Estimates, from a fitted model

Columns: ML-estimated electron affinity [electronvolts]; ML-estimated formation enthalpy [eV/atom]
CH$_{5}$N$_{2}$SnCl$_{3}$ (Pm$\bar{3}$m, #221) is 3.4 -0.48
Zn$_{0.71}$Sn$_{1.29}$N$_{2}$ is 4.6 -0.08
LiBaAlO3 is -0.09 -3.1
AlGeSe is 4.0 -0.68
Cd$_{2}$Ga$_{2}$Te$_{5}$ is 4.4 -0.47
ZrBr$_{4}$ (zirconium(IV) bromide) is 3.9 -1.6
In$_{0.798}$Ga$_{0.042}$Te is 4.2 -0.41
SrAg$_{2}$GeSe$_{4}$ is 4.3 -0.77
Si$_{0.2}$Ge$_{0.8}$S$_{2}$ is 3.8 -0.54
Sr3Sb2 is 2.4 -1.1
Te3P4 is 4.2 0.00
Ca$_{6}$Ag$_{2}$BiO$_{6}$ is 2.0 -2.4
NCl3 is 4.0 0.09
CdO$_{2}$ (cadmium peroxide) is 3.0 -0.8
PbI$_{0.4}$Br$_{1.6}$ is 3.5 -0.9
DyBi$_{2}$H$_{15}$C$_{5}$Cl$_{4}$ is 3.1 -0.37